Machine-learning estimates, not calculations

estimated HSE06 gives O on F's site next to a vacancy of F in CaF2 in Fm-3m a binding energy for O$_\text{F}^{-1}$ + V$_\text{F}^{0}$ -> (O$_\text{F}$–V$_\text{F}$)$^{-1}$ (energy released on pairing) of 0.11 eV.
ML-predicted HSE06 gives Ag on Si's site next to K on Si's site in diamond cubic Si in Fd-3m (remark: shallow levels aren't counted) a (+2/+1) double donor level above the valence band of 0.01 eV.
ML-estimated HSE06 predicts that oxygen replacing nitrogen neighboring oxygen replacing nitrogen (O$_\text{N}$–O$_\text{N}$) in w-AlN has a binding energy for Fermi energy at the valence band edge (energy released on pairing) of -0.59 eV.
surrogate HSE06 predicts that carbon in an interstitial position neighboring boron replacing hafnium (C$_\text{i}$–B$_\text{Hf}$) in monoclinic HfO$_2$ in No. 14 (remark: shallow levels aren't counted) has a (+1/0) donor level above the valence band of 3.58 eV.
surrogate HSE06 predicts that indium replacing silicon neighboring indium replacing carbon (In$_\text{Si}$–In$_\text{C}$) in 4H-SiC has a binding energy for In$_\text{C}^{-1}$ + In$_\text{Si}^{-1}$ -> (In$_\text{C}$–In$_\text{Si}$)$^{-2}$ (energy released on pairing) of -0.72 eV.
surrogate HSE06 predicts that nitrogen replacing oxygen neighboring beryllium replacing hafnium (N$_\text{O}$–Be$_\text{Hf}$) in monoclinic ZrHfO$_4$ in No. 7 (ordered alloy structure) has a binding energy for Be$_\text{Hf}^{-2}$ + N$_\text{O}^{+2}$ -> (Be$_\text{Hf}$–N$_\text{O}$)$^{0}$ (energy released on pairing) of 2.14 eV.
ML-HSE06 gives Al on Si's site next to Sc on Si's site in α-quartz SiO2 in P3221 a binding energy for Fermi energy at the conduction band edge (energy released on pairing) of -1.26 eV.
estimated HSE06 gives zinc replacing lanthanum neighboring silicon replacing lanthanum (Zn$_\text{La}$–Si$_\text{La}$) in hexagonal La$_2$O$_3$ in No. 164 (remark: shallow levels aren't counted) a (+2/+1) double donor level above the valence band of 0.79 eV.
estimated HSE06 predicts that potassium in an interstitial position neighboring zirconium replacing indium (K$_\text{i}$–Zr$_\text{In}$) in bixbyite In$_2$O$_3$ in No. 206 has a binding energy for Fermi energy at the conduction band edge (energy released on pairing) of -0.3 eV.
ML-HSE06 gives C on Ga's site next to N on As's site in zinc-blende GaAs in F-43m a binding energy for C$_\text{Ga}^{+1}$ + N$_\text{As}^{0}$ -> (C$_\text{Ga}$–N$_\text{As}$)$^{+1}$ (energy released on pairing) of -0.09 eV.
estimated HSE06 gives an oxygen interstitial neighboring yttrium replacing zirconium (O$_\text{i}$–Y$_\text{Zr}$) in monoclinic ZrO$_2$ in No. 14 a binding energy for neutral pair from neutral constituents (energy released on pairing) of 1.01 eV.
estimated HSE06 predicts that zirconium replacing germanium neighboring silicon replacing germanium (Zr$_\text{Ge}$–Si$_\text{Ge}$) in rutile GeO$_2$ has a binding energy for Si$_\text{Ge}^{0}$ + Zr$_\text{Ge}^{0}$ -> (Si$_\text{Ge}$–Zr$_\text{Ge}$)$^{0}$ (energy released on pairing) of 0.08 eV.
ML-predicted HSE06 gives a vacancy on the gallium sublattice neighboring yttrium replacing gallium (V$_\text{Ga}$–Y$_\text{Ga}$) in wurtzite GaN in No. 186 a binding energy for neutral pair from neutral constituents (energy released on pairing) of 0.57 eV.
ML-predicted HSE06 gives a vacancy of Cd next to interstitial Ni in zinc-blende CdTe in F-43m (remark: shallow levels aren't counted) a (0/−1) acceptor level below the conduction band of 0.65 eV.
ML-HSE06 predicts that Al on Sn's site next to P on Sn's site in rutile SnO2 in P42/mnm has a binding energy for Al$_\text{Sn}^{0}$ + P$_\text{Sn}^{+1}$ -> (Al$_\text{Sn}$–P$_\text{Sn}$)$^{+1}$ (energy released on pairing) of 0.51 eV.
surrogate HSE06 gives sodium in an interstitial position neighboring zirconium replacing aluminum (Na$_\text{i}$–Zr$_\text{Al}$) in α-Al$_2$O$_3$ in No. 167 (remark: shallow levels aren't counted) a (−1/−2) double acceptor level above the valence band of 7.73 eV.
ML-HSE06 predicts that scandium replacing silicon neighboring boron replacing silicon (Sc$_\text{Si}$–B$_\text{Si}$) in beta-Si$_3$N$_4$ (remark: shallow levels aren't counted) has a (+1/0) donor level above the valence band of 0.07 eV.
ML-HSE06 gives a silicon interstitial neighboring manganese in an interstitial position (Si$_\text{i}$–Mn$_\text{i}$) in sinoite (Si$_2$N$_2$O) (remark: shallow levels aren't counted) a (0/−1) acceptor level above the valence band of 4.63 eV.
surrogate HSE06 gives germanium replacing magnesium neighboring beryllium replacing magnesium (Ge$_\text{Mg}$–Be$_\text{Mg}$) in rocksalt MgO (remark: shallow levels aren't counted) a (+2/0) transition level above the valence band of 4.15 eV.
ML-predicted HSE06 predicts that Hf on Sr's site next to Mo on Ti's site in tetragonal SrTiO3 in I4/mcm has a binding energy for Hf$_\text{Sr}^{+2}$ + Mo$_\text{Ti}^{+1}$ -> (Hf$_\text{Sr}$–Mo$_\text{Ti}$)$^{+3}$ (energy released on pairing) of -0.05 eV.
surrogate HSE06 predicts that manganese in an interstitial position neighboring germanium replacing gallium (Mn$_\text{i}$–Ge$_\text{Ga}$) in monoclinic ZnGaInO$_4$ in No. 10 (ordered alloy structure) (remark: shallow levels aren't counted) has a (+5/+4) transition level above the valence band of 0.21 eV.
ML-estimated HSE06 predicts that K migration by the interstitial mechanism in Ge in Fd-3m (diamond-cubic, charge +1) has a migration barrier of 1.35 eV.
ML-predicted HSE06 gives Ga on Zn's site next to interstitial Fe in wurtzite ZnO in P63mc a binding energy for neutral pair from neutral constituents (energy released on pairing) of -0.08 eV.
ML-estimated HSE06 gives vanadium in an interstitial position neighboring scandium replacing gallium in β-Ga$_2$O$_3$ in No. 12 (remark: shallow levels aren't counted) a (+2/+1) double donor level above the valence band of 3.12 eV.
ML-estimated HSE06 gives a vacancy on the antimony sublattice neighboring aluminum replacing gallium (V$_\text{Sb}$–Al$_\text{Ga}$) in zincblende GaSb a binding energy for neutral pair from neutral constituents (energy released on pairing) of 0.27 eV.
ML-r²SCAN gives migration of the arsenic interstitial in cuprite Cu$_2$O in No. 224 (net charge +5) a migration barrier of 1.24 eV.
ML-estimated r²SCAN predicts that Cl migration by the interstitial mechanism in Y2O3 in Ia-3 (bixbyite, charge +1) has a migration barrier of 1.62 eV.
ML-HSE06 predicts that hydrogen in an interstitial position neighboring zirconium replacing tungsten (H$_\text{i}$–Zr$_\text{W}$) in 2H-WSe$_2$ has a binding energy for Zr$_\text{W}^{-1}$ + H$_\text{i}^{+1}$ -> (Zr$_\text{W}$–H$_\text{i}$)$^{0}$ (energy released on pairing) of 0.74 eV.
surrogate r²SCAN predicts that migration of the silver interstitial in zincblende GaP in No. 216 (doubly positive) has a migration barrier of 0.56 eV.
ML-predicted HSE06 predicts that manganese in an interstitial position neighboring a substitutional phosphorus atom (Mn$_\text{i}$–P$_\text{C}$) in diamond (C) (remark: shallow levels aren't counted) has a (+3/+2) triple donor level above the valence band of 0.85 eV.
ML-HSE06 predicts that migration of the calcium interstitial in bixbyite Sc$_2$O$_3$ in No. 206 (doubly positive) has a migration barrier of 1.81 eV.
ML-estimated HSE06 gives niobium replacing silicon neighboring boron replacing silicon (Nb$_\text{Si}$–B$_\text{Si}$) in zircon-type HfSiO$_4$ a binding energy for B$_\text{Si}^{-1}$ + Nb$_\text{Si}^{+1}$ -> (B$_\text{Si}$–Nb$_\text{Si}$)$^{0}$ (energy released on pairing) of 0.56 eV.